ML estimates for real and hypothetical materials (not calculations).

C12H7I2GeO6 (Pc) by ML-r2SCAN+rVV10 shifted to the HSE06 gap → birefringence at 589 nm 0.5
Cr4In2Si12O27 (P2_1) by ML-r2SCAN shifted to the HSE06 gap → birefringence at 589 nm 0.04
AgZnGaS3 (Cm) by ML-r2SCAN shifted to the HSE06 gap → birefringence at 589 nm 0.08
Mg30MnSnO32 (P4/mmm) by ML-r2SCAN+U shifted to the HSE06 gap → birefringence at 589 nm 0.009